ML estimates for possibly hypothetical materials (not calculations).

ML-DFT-r2SCAN gives FeSi6Ni2Rh3 (No. 26) a resistivity at 300 K of 31.1 μΩ cm.
ML-r2SCAN+rVV10 gives Sn(110) (I4_1/amd)/Sr(0001) (P6_3/mmc) (remark: this method failed a lab check) a work of separation of 1.71 J/m².
ML-r2SCAN+rVV10 predicts that Pt(001) bonded to Y-terminated YB2(0001) (aluminium diboride structure) (remark: this method failed a lab check) has a work of separation of 5.19 J/m².
ML-r2SCAN+rVV10 with HSE06 band edges predicts that 1L-GaS contacted by NiSi2(110) (remark: this method failed a lab check) has an electron barrier of 1.08 eV.
ML-r2SCAN+rVV10 gives a-Si0.52Al0.31Ba0.17O0.67N0.67 (remark: a learned potential made the glass) a density of 3.50 g/cm³.
ML-DFT-r2SCAN predicts that ScCu6Ga (No. 200) has a formation energy of -0.16 eV per atom.
ML-r2SCAN on a learned potential's paths predicts that vacancy-mediated oxygen self-diffusion in Nb3Sn2AsO8 (No. 71) (path: the easiest) has a migration barrier of 0.79 eV.
ML-HSE06 + SOC gives the GaP/In0.5625Al0.4375As heterojunction grown on In0.1875Al0.1875Ga0.625As(110) (remark: this method failed a lab check) an electron barrier from the first layer into the second of 0.05 eV.
ML-DFT-r2SCAN predicts that SnNb2O7 (No. 8) has a bulk modulus of 150 GPa.
ML-DFT-r2SCAN predicts that ZnGa6SnAs8 (No. 216) has a shear modulus of 43.0 GPa.
ML-DFT-r2SCAN gives the (110) surface plane of Ta5Sn4 (No. 87) a surface energy of 0.90 J/m².
ML-DFT-r2SCAN gives a solid solution of tungsten in palladium at a temperature of 900 K a free energy of segregation to grain boundaries of -0.14 eV.
ML-DFT-r2SCAN gives Mn4Zn5Ag2N4 (No. 12) a bulk modulus of 114 GPa.
an ML model of the study of a defect (r2SCAN, against HSE06's band edges) gives a lithium interstitial (Li_{i}) in TeO2 (No. 19) (remark: further charges may be stable) a defect's formation energy in mid-gap, under the growth that favours it of 0.73 eV.
ML-r2SCAN+rVV10 with HSE06 band edges gives NaRhO2(10-14) (R-3m) deposited on CuInTe2(001) (I-42d) a valence offset (film less substrate) of -0.90 eV.
ML-DFT-PBEsol predicts that the (10-14) surface plane of HfMoGe2 (No. 166) has a surface energy of 1.30 J/m².